{"compound": "Fe3Bi on amorphous HfSiO4", "method": "ML-r²SCAN", "remark": "a learned potential made the glass", "work per unit area to separate the interface without relaxation [J/m2]": 0.1}